Estimates for ideal, clean interfaces

According to ML-r2SCAN+rVV10, titanium nitride (001) on niobium monoxide (110) (remark: this method has passed no lab check, and failed one on pairs that react) has a work of separation of 2.41 J/m2.
At the ML-r2SCAN+rVV10 level, iron palladium (001) on top of NbIr₃ (100) shows a work of separation of 6.5 J/m2.
According to ML-r2SCAN+rVV10, vanadium (100) on top of NdMg₂ (111) has a work of separation of 2.77 J/m2.
According to ML-r2SCAN+rVV10, I4/mmm WSi2(001) on I41/amd CaCrO4(110) (remark: this method failed a lab check: work of separation) has a work of separation of 1.76 J/m2.
According to ML-r2SCAN+rVV10, thulium (0001) on top of Pd₃Te₂ (110) has a work of separation of 3.51 J/m2.
At the ML-r2SCAN+rVV10 level, scandium(III) telluride (001) on top of YNiBi (110) shows a work of separation of 1.08 J/m2.
At the ML-r2SCAN+rVV10 level, zirconium monotelluride (11-20) on top of terbium oxytelluride (101) (remark: this method failed a lab check: work of separation) shows a work of separation of 1.4 J/m2.
At the ML-r2SCAN+rVV10 level, vanadium (110) on top of sodium bromide (100) (remark: this method failed a lab check: work of separation) shows a work of separation of 0.51 J/m2.
At the ML-r2SCAN+rVV10 level, iron trigallide (001) on top of boron (10-11) shows a work of separation of 2.46 J/m2.
At the ML-r2SCAN+rVV10 level, titanium nitride (100) on top of CuMnAs (100) shows a work of separation of 1.69 J/m2.
At the ML-r2SCAN+rVV10 level, Pt₃Te₄ (0001) on top of hafnium dihydride (101) shows a work of separation of 1.07 J/m2.
At the ML-r2SCAN+rVV10 level, Pbam Ru5Si3(110) on I4/mmm TiAl3(001) shows a work of separation of 4.74 J/m2.